amorphous S22Si8Se70 / an ML model of a learned potential / density 3.40 g/cm3
Zn2ZrGeP4 (I-4) / ML-r2SCAN (remark: without LO-TO splitting) / highest-frequency Γ mode without LO–TO splitting 391 cm^-1
Sn(100) on SrF2(111) (fluorite structure) / ML-r²SCAN+rVV10 with HSE06 band edges / n-type barrier height 3.61 eV
Mn9Ge7 (#99) / ML-r2SCAN / heat of formation -0.10 eV/atom
amorphous 69.4SiO2-8.7Al2O3-15SrO-6.9P2O5 (mol%) / ML-r²SCAN+rVV10 (remark: a learned potential made the glass) / Young's modulus of elasticity 63 GPa
monolayer HfSe2 on NbN(100) / ML-r²SCAN+rVV10 / rigid work of separation 1.27 J/m²
Al2GeS (#122) / ML-r²SCAN+rVV10 / κL (avg., isotopically pure, 300 K, r2SCAN-BTE) 19.2 W/m-K
tungsten sulfoselenide (#187), H interstitial / ML-r²SCAN+rVV10 with HSE06 band edges (remark: further charges may be stable) / transition level ε(+/0) measured from the VBM 1.10 eV
a-Al0.49Si0.41Sr0.1O1.441N0.143 / an ML model of a learned potential / density 2.85 g/cm3
F-43m BN(100) on Fm-3m CsF(110) / ML-r²SCAN+rVV10 with HSE06 band edges / valence band offset (BN relative to CsF) 3.19 eV
CaLa2Bi3 (010) surface (#71) / ML-r²SCAN+rVV10 / specific surface energy 0.62 J/m²
amorphous Ge81Pb19 oxide / ML-r2SCAN (remark: a learned potential made the glass) / static dielectric constant ε0 8.8